Provenance: each value below was estimated by a machine-learned model emulating the named method, and none was calculated or measured. Some random noise has been added.

In the case of the Y-on-Ge substitution directly beside the B-on-Ge substitution in Ge, the pair dissociation energy (energy needed to split the neutral pair into isolated neutral defects) from estimated HSE06 is 1.1 eV.
For a cluster of two N substituted next to a vacancy in germanium, estimated HSE06 gives the total complex binding energy (summed formation energies of the neutral constituents minus that of the neutral cluster) as about 3.5 eV.
For a vacancy with two B on neighbouring lattice sites in silicon after capturing an extra B atom between lattice sites, the neutral-interstitial binding energy at the estimated HSE06 level of theory is 5.7 eV.
We consider a complex of one vacancy and two Mg on adjoining lattice sites in Si (Fd-3m) (remark: all defects neutral), for which the estimated HSE06 total cluster binding energy is about 3.9 eV.
For a single O atom replacing Si with Fe at a site normally held by Si as its nearest neighbour in silicon, the estimated HSE06 neutral-pair binding energy is about 2.0 eV.
Note that the estimated HSE06 interstitial detachment energy (cost of moving the added interstitial far from the cluster, all species neutral) for the complex formed when the Zr interstitial joins the Bi3V complex in germanium is 1.41 eV.
For reference, the estimated HSE06 defect binding energy (pair and separate parts all uncharged, positive means bound) for silicon with an interstitial Na atom sitting right next to interstitial Sc is 1.25 eV.
If you need the pairing energy (isolated neutral defects minus neutral pair, positive if bound) for the 1NN complex of an interstitial Ag atom with Li at an interstitial site in Ge (Fd-3m), estimated HSE06 gives 0.7 eV.
If you need the binding energy (neutral pair relative to its separate neutral parts, positive if bound) for Pd occupying one Si site with one P atom in place of a host Ge atom as its nearest neighbour in SiGe, estimated HSE06 gives about 2.0 eV.
Within estimated HSE06, the cumulative binding energy for the dopant-decorated vacancy Sb4V in silicon (remark: all defects neutral) comes to 6.07 eV.
In estimated HSE06, the pair binding energy (energy of the isolated neutral defects minus that of the neutral pair) associated with a single Re atom replacing Si paired with substitutional Pd at nearest-neighbour distance in Si (Fd-3m) is 0.45 eV.
The pairing energy (isolated neutral defects minus neutral pair, positive if bound) for interstitial Cl next to the In_Ge substitutional defect in Ge (Fd-3m), according to estimated HSE06, is 0.9 eV.
For a pair of adjacent defects in SiGe, ordered as zinc blende (the real alloy is random) comprising Zn substituting for Ge and an extra S atom between lattice sites, estimated HSE06 gives the pairing energy (isolated neutral defects minus neutral pair, positive if bound) as 1.6 eV.
For the binding energy for the first-neighbour pair formed by the Ti_i defect and the H interstitial in Si (Fd-3m) (remark: all defects neutral), the estimated HSE06 value is 1.4 eV.
Estimated HSE06 puts the stepwise interstitial binding energy for the defect in Si (Fd-3m) made by adding B at an interstitial site to a vacancy whose nearest neighbours include three P (remark: all defects neutral) at 5.0 eV.
Density functional theory with estimated HSE06 puts the interstitial-to-cluster binding energy for a vacancy decorated with one B on adjacent substitutional sites in Ge (Fd-3m) after capturing interstitial S (remark: all defects neutral) at about 4.35 eV.
With the estimated HSE06 functional, the pair binding energy for the first-neighbour pair formed by B at a site normally held by Ge and B on the Si sublattice in SiGe, ordered as zinc blende (the real alloy is random) (remark: all defects neutral) works out to -0.7 eV.
Next is Cd on the Ge sublattice paired with the Ta_i defect at nearest-neighbour distance in Ge (Fd-3m), where estimated HSE06 puts the association energy (energy released on pairing, with all species neutral) at 1.51 eV.
